Estimated by a model fitted to DFT

| compound | symmetry | case | functional | result |
|---|---|---|---|---|
| c-Si | - | Cu_Si-Pt_Si complex | estimated HSE06 | association energy for Cu_Si[0] + Pt_Si[0] ⇌ (Cu_Si–Pt_Si)[0] (energy released on pairing) 1.68 eV |
| monoclinic HfZrO₄ | Pc, monoclinic | Be_Hf-W_Hf complex, ordered alloy structure | estimated HSE06 | association energy for Be_Hf[2-] + W_Hf[3-] ⇌ (Be_Hf–W_Hf)[5-] (energy released on pairing) -0.5 eV |